Predictions of a model fitted to DFT for known or invented materials

GaNOZn (Pca2₁, #29), point defect Hᵢ, in the growth limit that most favours this defect | ML-r2SCAN with HSE06 band edges (remark: further charges may be stable) | midgap formation energy 0.87 eV
Mg5SbAsO10 (P-31m) | ML-DFT-HSE06 | ε_inf 3.19